Estimates, from a fitted model

Columns: ML-estimated highest zone-centre phonon frequency [cm^-1]; ML-estimated average atomic volume [Å³]
CrPbO6 969, 15.22
Sr2Sb2Te3O2 534, 27.0
KCoAs 314, 24.1
Cs2Na4ErI9 174, 42.1
Rb4TmCu4Ge2C4 1383, 24.8
Cs7ZrGe3PSe10 400, 35.7
Mg2Sn0.99Ge0.01S4 400, 21.6
RhBS3 854, 15.97
NiNa(SO4)2 1278, 11.74
Rb2SbPdCl11 371, 28.6
AsRhO4 855, 11.08
yttrium sesquitelluride 178, 33.5
Zn0.982Cr2.006Sb0.0004Al0.0036O4 (space group Fd-3m) 683, 10.31
TeNiWO7 930, 11.25
BeFe3Zn6H20 2182, 7.57
La2Te2.25S0.75 221, 31.5